Machine-learning estimates for materials that may not exist (not first-principles results):

Crystal  Space group  Theory  Predicted energy band gap [eV]
Sn<sub>3</sub>TiO<sub>4</sub>S<sub>4</sub>  P4mm, tetragonal  ML-DFT-HSE06  1.22